Output of a DFT surrogate.

When amorphous ZrO2–BaO (88 mol% ZrO2, 12 mol% BaO) is calculated with ML-r2SCAN+rVV10 (remark: a learned potential made the glass), the dens. is 5.42 g/cm³. We ran ML-DFT (r2SCAN) on CaGeOS2 [No. 19] and found that its low-frequency dielectric constant is 9.7. We ran ML-DFT (r2SCAN) on Y6Rh5Ag [Immm] and found that its predicted energy gap is 0.00 eV. We ran ML-r2SCAN+rVV10 on amorphous ZnO–Ga2O3–In2O3 (81.7 mol% ZnO, 11.2 mol% Ga2O3, 7.1 mol% In2O3) (remark: a learned potential made the glass) and found that its ΔE_f is -1.67 eV/atom. We ran ML-DFT (r2SCAN) on Sc4Ta5Al15Co12 [No. 157] and found that its Drude plasma frequency is 1.57 eV. When Li2BaZnV2O8 [P-3] is calculated with ML-r2SCAN+U and HSE06, the low-frequency dielectric constant is 11.5. When Ta2Ti8Cr3Rh34W9 [No. 69] is calculated with ML-DFT (r2SCAN), the ΔH_f is -0.47 eV/atom. We ran ML-r2SCAN+U on Mg3CoAl8O16 [P-4m2] and found that its effective mass of a hole (m*_h) is 13.1 m₀. When a Si-on-In antisite in ZnIn2SiP4 [No. 7] is calculated with ML-r2SCAN+rVV10 with HSE06 band edges (remark: further charges may be stable), the (0/−) defect level above the top of the valence band is 2.06 eV. We ran ML-DFT (r2SCAN) on GdZn11Ag [No. 12] and found that its ΔH_f is -0.18 eV/atom. When Mn(TeO2)2(AsBr6)2 [Fdd2] is calculated with ML-r2SCAN+U (remark: without LO-TO splitting), the ω_max(Γ) is 842 cm-1. When Al7GaB16Sb8O48 [P-1] is calculated with ML-DFT (r2SCAN), the effective mass of electrons is 1.82 m₀. When the (11-24) surface plane of Na2GeTeS6 [No. 163] (from the bulk band edges) is calculated with ML-hybrid DFT (HSE06), the VBM depth below vacuum is 6.21 eV. We ran ML-r2SCAN+rVV10 with HSE06 band edges on P-3m1 Nd2O2Se(01-11) on P42/nmc ZrO2(001) (remark: 4f levels left out) and found that its valence band offset of Nd2O2Se with respect to ZrO2 is 2.88 eV. When amorphous Fe62Ta22B16 is calculated with ML-DFT (r2SCAN) (remark: a learned potential made the glass; the modulus is about 15% above a fully relaxed glass's), the Young modulus is 170 GPa. When PdSn4 on SiGe(110) is calculated with ML-r2SCAN with HSE06 band edges (remark: this method failed a lab check), the n-type SBH is 0.84 eV. We ran ML-DFT (r2SCAN) on Sr3GaN3 [P63/m] (temperature: 300) and found that its directionally averaged lattice thermal conductivity κ_l at 300 K for a monoisotopic composition (Peierls–Boltzmann equation, r2SCAN) is 5.3 W/m·K. When the (211) surface plane of Ca2Ag2SiO5 [No. 40] (from the bulk band edges) is calculated with ML-hybrid DFT (HSE06), the VBM depth below vacuum is 5.45 eV. When the (01-12) surface of Nb3TcRh4O11 [R-3m] is calculated with ML-DFT (r2SCAN), the surface energy is 1.33 J/m2. We ran ML-r2SCAN+U on Ca2CrVO7 [No. 8] and found that its ΔH_f is -2.70 eV/atom. When amorphous SiO2–MgO–Sc2O3 (54.9 mol% SiO2, 35.2 mol% MgO, 9.9 mol% Sc2O3) is calculated with ML-DFT (r2SCAN) (remark: a learned potential made the glass), the predicted energy gap including band tails is 4.33 eV. We ran ML-r2SCAN+rVV10 on ordered Sr1.5Ca4.5BiSb2P [No. 2] and found that its predicted energy gap is 1.28 eV. When PbZr0.5Hf0.5O3/Ba0.5Ca0.5Sn0.25Zr0.75O3 on Sr0.5Ca0.5Zr0.75Ti0.25O3(001) is calculated with an ML model of a dielectric-dependent hybrid + spin-orbit coupling (remark: this method failed a lab check), the valence band offset of PbZr0.5Hf0.5O3 with respect to Ba0.5Ca0.5Sn0.25Zr0.75O3 is 1.36 eV. When amorphous ZnO–In2O3–SnO2 (65.4 mol% ZnO, 23.5 mol% In2O3, 11.1 mol% SnO2) is calculated with ML-DFT (r2SCAN) (remark: a learned potential made the glass), the static dielectric constant is 14.7. We ran ML-DFT (r2SCAN) on LaAu4In3 [No. 166] and found that its predicted energy gap is 0.00 eV. When Y2BaRh [No. 123] is calculated with ML-DFT (r2SCAN), the bulk modulus is 31.5 GPa. We ran ML-DFT (r2SCAN) on CoLa on amorphous HfSiO4 (remark: a learned potential made the glass; this method failed a lab check) and found that its effective workfunction Φ_eff is 3.65 eV. When amorphous Ti53Zr41Hf6 oxide is calculated with ML-r2SCAN+rVV10 (remark: a learned potential made the glass), the dens. is 4.99 g/cm³. We ran ML-DFT (PBEsol) on LiCaCoGa [No. 216] and found that its modulus of rigidity (G) is 25.7 GPa. When Zn3P2(100) [P42/nmc] covered by CaCl2(110) [Pnnm] is calculated with ML-r2SCAN+rVV10 (remark: this method failed a lab check), the interface separation energy is 0.61 J/m2. When amorphous Si53In38Ga9 oxide is calculated with ML-r2SCAN+rVV10 (remark: a learned potential made the glass), the dens. is 4.19 g/cm³. When Cu2SnTe3(101) [Imm2]/B6O(01-12) [R-3m], lattice match 2 is calculated with ML-r2SCAN+rVV10 with HSE06 band edges (remark: this method failed a lab check), the n-type SBH is 1.36 eV.